Estimates from a network trained on simulations for possibly hypothetical materials

Formula	Symmetry	Case	Functional	Result
ZnSr2CdSi2O8	No. 164	-	ML-DFT-r2SCAN	vibrational Helmholtz energy A_vib at 200 K 58.4 meV atom⁻¹
CaCuO2	No. 63	(010) slab	ML-DFT-r2SCAN	occupied surface-state energy relative to the VBM 0.198 eV
Cu2TeI6	No. 185	-	ML-r2SCAN shifted to the HSE06 gap + spin-orbit coupling	long-wavelength birefringence 0.31
Y5ZrSb3As3	No. 1	-	ML-DFT-r2SCAN	resistivity–mean free path product along the best axis 34.0 ×10⁻¹⁶ Ω m²
Cd2BAsS2	No. 156	-	ML-DFT-HSE06	predicted E_g (direct) 1.59 eV
ZnBe3Se4	No. 215	-	ML-DFT-r2SCAN	ionic contribution to the dielectric constant 2.35
ScRuSn2	No. 139	-	ML-DFT-r2SCAN	C13 66 GPa
Y3Al3Si2	No. 63	-	ML-DFT-r2SCAN	ε_2^inter(2 eV) 19.1
BaFeO2	No. 114	at 300 kelvin	ML-r2SCAN+U	constant-volume heat capacity 2.19 MJ/(m³ K)
W3MoTe4Se4	No. 156	-	ML-r2SCAN+rVV10	average acoustic velocity 2.19 km s⁻¹
Sc4Fe6Cu7AsPt6	No. 69	-	ML-DFT-r2SCAN	unscreened Drude ħω_p 3.01 eV
NaPbBiBr6	No. 163	-	ML-r2SCAN+rVV10 shifted to the HSE06 gap	real part of the refractive index at 589 nm with the electric field perpendicular to c 2.27
EuTa2W2S8	No. 12	-	ML-DFT-r2SCAN	C12 32 GPa
Pd4Cu3Ag2	No. 12	-	ML-DFT-r2SCAN	optical absorption per unit volume of a small spherical particle in water between 400 and 700 nm 20.3 μm²/μm³
ThY4O8	C2/c	-	ML-DFT-r2SCAN	DOS-weighted average phonon frequency ω_av 315 1/cm
ZrYN	No. 129	-	ML-DFT-r2SCAN	Poisson's ratio ν 0.257